Rough figures, taken from calculations and perturbed at random

[approximate HSE06] zinc-blende GaAs in F-43m, 1NN complex of the Ga vacancy with an empty As lattice site (remark: v_As can rearrange into a lower defect; v_Ga can rearrange into a lower defect): stabilization energy of the pair in v_As(+1) + v_Ga(0) → v_As–v_Ga(+1) = 2.03 eV
[approximate HSE06] beta-Ga2O3, Zn on the Ga sublattice next to Zr on the Ga sublattice: binding energy in the neutral charge state = 4.07 eV
[approximate HSE06] 3C-SiC, complex of a boron atom occupying a carbon site and a vacancy on the silicon site (remark: B_C–v_Si(0) can rearrange into a lower defect; v_Si can rearrange into a lower defect): neutral binding energy = 2.54 eV
[approximate HSE06] wurtzite GaN in P63mc, Mn_Ga-Li_i complex: neutral complex dissociation energy = 2.47 eV
[approximate HSE06] monoclinic HfO2, substitutional Ta on the Hf site as a nearest neighbour of Sc occupying one Hf site (remark: the host may rearrange around Sc_Hf(+1)): binding energy (positive if they attract) (Fermi level at the host's own trapped hole's level) = -0.31 eV
[approximate HSE06] cubic InP in F-43m, S_P-Sn_In complex: binding energy, neutral complex from neutral partners = 0 eV
[approximate HSE06] diamond cubic Si, substitutional Te on the Si site in the first coordination shell of the C-on-Si substitution: binding energy evaluated at the conduction band's bottom = 1.12 eV
[approximate HSE06] baddeleyite (ZrO2), Nb on Zr's site next to a vacancy of O: binding energy at E_F = the conduction band's bottom = 0.03 eV
[approximate HSE06] wurtzite AlN, 1NN complex of one Y atom in place of a host Al atom with Ga occupying one Al site: binding energy at E_F = the conduction band's bottom = 0.04 eV
[approximate HSE06] beta-Si3N4, nearest-neighbor pair of a Si_N substitution and magnesium in place of one silicon atom: binding energy of the -2 complex = -0.04 eV
[approximate HSE06] α-Al2O3, N occupying one O site with C at a site normally held by O as its nearest neighbour: defect-pair binding energy for C_O(-1) + N_O(-1) → C_O–N_O(-2) = -0.45 eV
[approximate HSE06] crystalline InGaZnO4, with Ga and Zn ordered in rows, substitutional Al on the Zn site immediately neighbouring the F_O substitutional defect: binding energy (positive if they attract) (Fermi level at the valence band's top) = -0.59 eV
[approximate HSE06] α-quartz SiO2, complex of S substituting for O and a F_i interstitial (remark: S_O–F_i(+3) can rearrange into a lower defect; S_O–F_i(+3) may not be converged; the host may rearrange around S_O–F_i(+3); S_O(+2) may not be converged; the host may rearrange around S_O(+2); F_i(+1) can rearrange into a lower defect; F_i can rearrange into a lower defect): binding energy for S_O(+2) + F_i(+1) → S_O–F_i(+3) = 1.87 eV